Please note that all values here are machine-learned estimates of the indicated method's results, not actual calculations or measurements. Some random noise has been added.

We report the ML-estimated HSE06 binding energy (neutral pair relative to its separate neutral parts, positive if bound) for one B atom in an interstitial position immediately neighbouring Ru on the Al sublattice in Al2O3 (C2/m) as about 2.89 eV.
At the ML-estimated HSE06 level, the pair dissociation energy (energy needed to split the neutral pair into isolated neutral defects) for one Au atom in an interstitial position directly beside interstitial Cr in Ga2O3 (C2/m) is 1.7 eV.
Using ML-estimated HSE06, we find that the neutral-pair binding energy for P occupying one Ge site and one Mo atom in an interstitial position in adjacent positions in the rutile GeO2 lattice is 1.79 eV.
The ML-estimated HSE06 value of the pair binding energy (neutral charge states, negative if unbound) for a pair of adjacent defects in Cu2O comprising the Mn-on-Cu substitution and an interstitial Pt atom is 2.5 eV.
